ML-r2SCAN on a learned potential's paths gives vacancy-mediated O self-diffusion in hexagonal perovskite Ba<sub>5</sub>Nb<sub>4</sub>O<sub>15</sub> (ion charge: -2, path: the easiest) a migration barrier of 1.07 eV.
ML-HSE06 on a learned potential's paths gives vacancy-mediated S self-diffusion in Y<sub>3</sub>PS<sub>3</sub> (R3c) (ion charge: -2, path: the easiest) a migration barrier of 1.35 eV.
ML-r2SCAN on a learned potential's paths predicts that Ru hopping between interstitial positions in BaCaLa<sub>2</sub>Ru (P4/mmm) (path: the easiest) has a migration barrier of 0.65 eV.
ML-r2SCAN on a learned potential's paths predicts that P hopping between interstitial positions in Ca<sub>9</sub>Zn<sub>2</sub>Bi<sub>3</sub>P (P4/mmm) (path: the easiest) has a migration barrier of 0.90 eV.